ML-DFT-r2SCAN gives Mg3Al2Si3Ru3Rh3 [P-62m] a permittivity at 633 nm (ε2) of 16.9.
ML-DFT-r2SCAN predicts that cubic V$_{2}$Co$_{6}$C [Fm-3m] has a permittivity at 633 nm (ε2) of 45.4.
ML-DFT-r2SCAN predicts that Ba2SrCa3La5Ir2 [R3m] has a permittivity at 633 nm (ε2) of 11.2.
ML-DFT-r2SCAN gives tetragonal MgMn$_{2}$Al$_{13}$Ga$_{2}$ [P4/mmm] a permittivity at 633 nm (ε2) of 38.7.
ML-DFT-r2SCAN gives PaPd₄Zn₃ [R3̄m] a permittivity at 633 nm (ε2) of 15.6.
ML-DFT-r2SCAN gives tetragonal CuAuGa [I4mm] a permittivity at 633 nm (ε2) of 13.1.
ML-DFT-r2SCAN predicts that orthorhombic Zr$_{6}$HfC$_{4}$ [Cmcm] has a permittivity at 633 nm (ε2) of 13.9.
ML-DFT-r2SCAN gives Ti₄AlBi₂ [I4/mcm] a permittivity at 633 nm (ε2) of 18.7.
ML-DFT-r2SCAN predicts that orthorhombic SrCu$_{2}$Fe$_{5}$ [Immm] has a permittivity at 633 nm (ε2) of 18.0.
ML-DFT-r2SCAN gives rhombohedral Y$_{2}$Fe$_{3}$Pt [R-3m] a permittivity at 633 nm (ε2) of 20.7.
ML-DFT-r2SCAN gives trigonal Mn$_{5}$Rh$_{4}$Zn [P-3m1] a permittivity at 633 nm (ε2) of 20.4.
ML-DFT-r2SCAN predicts that Rh5Al2 [Ibam] has a permittivity at 633 nm (ε2) of 31.1.